GaLiMgPd [F-43m] was studied in ML-DFT (r2SCAN), where its room-temperature resistivity equals 6.8 μΩ cm.
Ga24Hf3MgRu20 [Cm] was studied in ML-PBEsol + spin-orbit coupling, where its room-temperature resistivity equals 70 μΩ cm.
AgPdZn3 [P21/m] was studied in ML-DFT (r2SCAN), where its room-temperature resistivity equals 8.3 μΩ cm.
InIrLa [P-62m] was studied in ML-PBEsol + spin-orbit coupling, where its room-temperature resistivity equals 88 μΩ cm.
La3Pd2Zn9 [Immm] was studied in ML-DFT-PBEsol, where its room-temperature resistivity equals 69 μΩ cm.
AgHfIn4Ti10 [P4/mmm] was studied in ML-DFT-PBEsol, where its room-temperature resistivity equals 90 μΩ cm.
Within ML-DFT (r2SCAN), Al2Ga5Mg3Tb2Zn3 [P63mc] is found to have a room-temperature resistivity of 21.7 μΩ cm.
Within ML-DFT (r2SCAN), La2N12Nb2TaV3 [I4/mmm] is found to have a room-temperature resistivity of 78 μΩ cm.